However they are worded, all statements below give machine-learned estimates of the named method's results, not calculations or measurements. Some random noise has been added.

With the ML-predicted HSE functional, the E_bind for neutral pair from neutral constituents (energy cost of separating the pair) for the selenium-hydrogen pair (Se_Si–Hᵢ) in zinc-blende Si₀.₅Ge₀.₅ (No. 216, atomically ordered alloy) works out to 1.05 eV.
The short answer is that the ML-predicted r2SCAN+rVV10 separation energy per unit area (after relaxation, impurity kept on the side that minimizes the energy) for Sn(100) on zircon-structured ZrSiO4(101) with 1.10 ML of F between them (remark: this method failed a lab check: a work of adhesion's change between two substrates) is 1.6 J m-2.
The interfacial segregation energy obtained with ML-predicted r²SCAN for the Ti3Ir/Si(110) heterointerface hosting C on a host lattice site (remark: an idealized interface) is -0.42 eV.
The relaxed separation work (lower of the values for leaving the impurity on the film or on the substrate) obtained with ML-predicted r²SCAN for the Au(111)/orthorhombic perovskite-structured LaGaO3(010) interface after the addition of N at a dose of 3.3e14 cm^-2 (remark: not checked against measurements) is 1.12 J m-2.
ML-predicted HSE Eb for neutral pair from neutral constituents (> 0 is attractive) for V_{Ge}–Cd_{Ge} in zinc-blende SiGe (F-43m, modeled as an ordered alloy): 2.36 eV.
Within the ML-predicted HSE approximation, the binding energy (positive if they attract) (between neutral defects) for the titanium-niobium pair (Ti_i–Nb_i) in theta-Al2O3 takes the value about 2.0 eV.
The ML-predicted r²SCAN value of the work of adhesion (energy per area to part the interface into relaxed surfaces, leaving the impurity where the energy is lower) for the Mg(0001)/Ti-terminated 211 MAX-structured Ti2GaC(0001) interface after the addition of 8.8 Cl atoms per square nanometre (remark: not checked against measurements) is 0.3 J m-2.
For the interfacial work of separation for the Sb(0001)/TaN-terminated TaN(11-21) (ε-TaN type) boundary decorated with 10.0 O atoms per square nanometre (remark: not checked against measurements), the ML-predicted r²SCAN value is 0.1 J m-2.
As for a vacancy of O next to Cd on Sn's site in alpha-SnO (P4/nmm), the complex binding energy (energy released on pairing) for neutral pair from neutral constituents with ML-predicted HSE comes out at 1.61 eV.
At the ML-predicted HSE level, the binding energy (positive if they attract) (between neutral defects) for a vanadium atom occupying a Ge lattice site next to Li at an interstitial site in zinc-blende SiGe (F-43m, long-range-ordered alloy) is 0.9 eV.
With exchange and correlation described by ML-predicted r²SCAN, the minimum segregation energy (interface minus semiconductor interior, at the most favourable site) for an interface between Re and Ge(110) containing the Pd_i defect (remark: an idealized interface) is -1.52 eV.
We consider the Bi3V complex in diamond-cubic Ge with an extra Ti atom between lattice sites attached, for which the ML-predicted HSE incremental binding energy (separate cluster and interstitial minus the combined complex, all neutral) is about 1.18 eV.
In the ML-predicted r²SCAN description of Ga on a host lattice site at the Ge(111) face beneath a layer of V3Rh (remark: an idealized interface), the dopant segregation energy (positive if the dopant prefers the semiconductor interior to every interface site) is -0.3 eV.
At the ML-predicted r²SCAN level, the solute segregation energy (energy with the dopant at its preferred interface site less that with it in the semiconductor) for P at a site normally held by Si in the interfacial region of Cu (fcc)/Si(110) (remark: an idealized interface) is -1.3 eV.
For the Tl(0001)/ζ-Fe2N-structured W2C(111) stack with 10.9 atoms/nm² of F between the layers (remark: this method has passed no lab check, and failed one on pairs that react), ML-predicted r2SCAN+rVV10 gives the work of separation after relaxation as 1.2 J m-2.
In the case of the F interstitial located at the Si(110)/Os boundary (remark: an idealized interface), the interface segregation energy (lowest-energy interface site minus semiconductor bulk site) from ML-predicted r²SCAN is -1.66 eV.
Q: What is the ML-predicted HSE association energy for neutral defects (positive means attraction) for a complex of a F dopant on a Ge site and a Ta dopant on a Si site in zincblende SiGe (F-43m, no. 216, ordered alloy structure)? A: 2.7 eV.
Using ML-predicted HSE, we find that the binding energy of the complex (neutral defects, positive = bound) for the (Re_{Si}–Ba_{Si}) defect complex in zinc blende SiGe (an ordered alloy) is 1.2 eV.
